Approximate values from a learned model for possibly hypothetical materials (not calculations).

crystal	space group	functional	result
cubic RuIr3In4	Im-3m, no. 229	ML-r2SCAN+rVV10	bulk modulus 209 GPa
orthorhombic Mg2GdAlO5	Cmcm, no. 63	ML-DFT (r2SCAN)	shear modulus 97 GPa